{"compound": "cubic RbGeI3(110) on hexagonal Ti(10-10)", "method": "ML-r2SCAN+rVV10", "remark": "this method failed a lab check", "W_sep [J/m²]": 2.12}
{"compound": "hexagonal PtSb(10-10) on cubic HfN(100)", "method": "ML-r2SCAN+rVV10", "remark": "this method failed a lab check", "W_sep [J/m²]": 1.74}
{"compound": "monoclinic SrGeO3(11-1) on cubic ZrCoBi(100)", "method": "ML-r2SCAN+rVV10", "remark": "this method failed a lab check", "W_sep [J/m²]": 1.17}
{"compound": "cubic YZn(110) on cubic SrTiO3(100)", "method": "ML-r2SCAN+rVV10", "remark": "this method failed a lab check", "W_sep [J/m²]": 2.46}
{"compound": "tetragonal TiAlN2(001) [rock salt (100)] on rhombohedral CuRhO2(10-11)", "method": "ML-r2SCAN+rVV10", "remark": "this method failed a lab check", "W_sep [J/m²]": 3.54}
{"compound": "hexagonal WC(10-10) on tetragonal NdSF(001)", "method": "ML-r2SCAN+rVV10", "remark": "this method failed a lab check", "W_sep [J/m²]": 0.96}
{"compound": "I4/mcm Ta2Ni(211) on F-43m GaAs(100)", "method": "ML-r2SCAN+rVV10", "remark": "this method failed a lab check", "W_sep [J/m²]": 3.32}
{"compound": "orthorhombic Pd3S(001) on tetragonal PrOBr(001)", "method": "ML-r2SCAN+rVV10", "remark": "this method failed a lab check", "W_sep [J/m²]": 0.66}
{"compound": "monoclinic Ba2Bi2O5(100) on orthorhombic Ta3N5(001)", "method": "ML-r2SCAN+rVV10", "remark": "this method failed a lab check", "W_sep [J/m²]": 1.41}
{"compound": "hexagonal YSi2(10-10) on monoclinic Lu2Si2O7(010), fit 2", "method": "ML-r2SCAN+rVV10", "remark": "this method failed a lab check", "W_sep [J/m²]": 0.97}
{"compound": "cubic Ti2C(111) on orthorhombic GeSe(100)", "method": "ML-r2SCAN+rVV10", "remark": "this method failed a lab check", "W_sep [J/m²]": 3.00}
{"compound": "orthorhombic Ca2SiO4(110) on monoclinic HfO2(10-1)", "method": "ML-r2SCAN+rVV10", "remark": "this method failed a lab check", "W_sep [J/m²]": 1.83}
{"compound": "orthorhombic CaCl2(100) on orthorhombic SrHfO3(010)", "method": "ML-r2SCAN+rVV10", "remark": "this method failed a lab check", "W_sep [J/m²]": 0.91}
{"compound": "Cmc21 Si2N2O(100) on Pm-3m KZnF3(110)", "method": "ML-r2SCAN+rVV10", "remark": "this method failed a lab check", "W_sep [J/m²]": 2.73}
{"compound": "cubic CoSi(111) on cubic La2Hf2O7(110)", "method": "ML-r2SCAN+rVV10", "remark": "this method failed a lab check", "W_sep [J/m²]": 1.22}
{"compound": "Im-3m Na(110) on P4/mbm Nb3B2(110), fit 2", "method": "ML-r2SCAN+rVV10", "remark": "this method failed a lab check", "W_sep [J/m²]": 1.47}
{"compound": "Fm-3m HfC(100) on Fd-3m ZrMo2(100)", "method": "ML-r2SCAN+rVV10", "remark": "this method failed a lab check", "W_sep [J/m²]": 3.47}
{"compound": "Fd-3m ZnCr2O4(100) on Pca21 ZrO2(110)", "method": "ML-r2SCAN+rVV10", "remark": "this method failed a lab check", "W_sep [J/m²]": 2.74}
{"compound": "SiC(111)B (F-43m) on rhombohedral Sr3V2O8(01-12)", "method": "ML-r2SCAN+rVV10", "remark": "this method failed a lab check", "W_sep [J/m²]": 1.76}
{"compound": "P3121 AlPO4(0001) on P-3m1 Ba5Ta4O15(0001)", "method": "ML-r2SCAN+rVV10", "remark": "this method failed a lab check", "W_sep [J/m²]": 1.68}
{"compound": "tetragonal CuAl2(110) on hexagonal LaCu2(0001)", "method": "ML-r2SCAN+rVV10", "remark": "this method failed a lab check", "W_sep [J/m²]": 2.91}
{"compound": "tetragonal CuAl2(110) on rhombohedral InSe(0001)", "method": "ML-r2SCAN+rVV10", "remark": "this method failed a lab check", "W_sep [J/m²]": 0.38}
{"compound": "I41/amd Zr9S2(110) on Pm-3m CsPbCl3(100)", "method": "ML-r2SCAN+rVV10", "remark": "this method failed a lab check", "W_sep [J/m²]": 1.97}
{"compound": "Pm-3m RuAl(110) on P4/nmm LaOF(100)", "method": "ML-r2SCAN+rVV10", "remark": "this method failed a lab check", "W_sep [J/m²]": 1.05}